compound, symmetry, case, theory, remark, result
Ca2Pt4CoIn3 intermetallic, "P31m, trigonal", -, ML-r2SCAN meta-GGA, -, modulus of elasticity in shear 26.5 GPa
TeMoO5, "P4/n, tetragonal", (001)-oriented surface, ML-r2SCAN meta-GGA, -, VBM depth below vacuum 8.26 eV
Al0.125Ga0.875As0.8125P0.1875/AlP on AlP(001), -, -, ML-HSE06 + spin-orbit coupling, this method failed a lab check, electron barrier from Al0.125Ga0.875As0.8125P0.1875 into AlP -0.58 eV
a-SiAsTe (atomic ratio Si:As:Te = 67:5:28), -, -, ML-r2SCAN+rVV10, a learned potential made the glass, Young's modulus E 50.6 GPa
platinum indium telluride PtIn2Te5, "P-3m1, trigonal", -, ML-HSE06 hybrid DFT, -, estimated bandgap energy 0.00 eV
film of Ti(0001) on Ta2C(01−12), -, -, ML-r2SCAN+rVV10, this method failed a lab check, interface separation energy 4.46 J/m2
Ca5Al2WO3F18, "P-1, triclinic", at a temperature of 300 K, ML-r2SCAN meta-GGA, -, lattice thermal conductivity κ_l in the absence of isotopic disorder 2.12 W/(m·K)
film of Sc(0001) on V-terminated V2AlC(0001), -, -, ML-r2SCAN+rVV10, this method failed a lab check, interface separation energy 3.72 J/m2
"I4/mcm CoSn2(100) on R-3 Ba2BiSbO6(0001), fit 3", -, -, ML-r2SCAN+rVV10, this method failed a lab check, work of separation per unit area 0.76 J/m2
Dy5C2Br9, "P2_1/c, monoclinic", -, ML-r2SCAN meta-GGA, -, optical dielectric constant calculated with r2SCAN 4.72
NbC4O4F(H2O)2 homobilayer, -, -, ML-r2SCAN+rVV10, this method failed a lab check, separation energy per unit area 0.362 J/m2
"a-Si–Al–La–O (14.1 at.% Si, 12.6 at.% Al, 10.4 at.% La and 62.8 at.% O)", -, -, ML-r2SCAN+rVV10, a learned potential made the glass, ρ 3.90 g/cm^3
barium tin indium oxide Ba4SnIn2O12, "R-3m, rhombohedral", (0001)-oriented surface, ML-r2SCAN meta-GGA, -, VBM depth below vacuum 4.34 eV
In(101)/WSSe monolayer (S side down), -, -, ML-r2SCAN+rVV10 with HSE06 band edges, this method failed a lab check, n-type Schottky barrier height 0.25 eV
AuAsS4, C2/c, -, ML-r2SCAN meta-GGA, -, mean κ_lat at 300 K with no phonon–isotope scattering (r2SCAN phonon BTE) 2.61 W/(m·K)
LaSc0.25In0.75O3/BiAl0.25Y0.75O3 (substrate: PbTiO3(001)), -, -, an ML model of a dielectric-dependent hybrid + spin-orbit coupling, this method failed a lab check, hole barrier from LaSc0.25In0.75O3 into BiAl0.25Y0.75O3 -0.83 eV